# room-temperature ML-estimated direct band gap for BiLi3S3
value = '2.14 eV'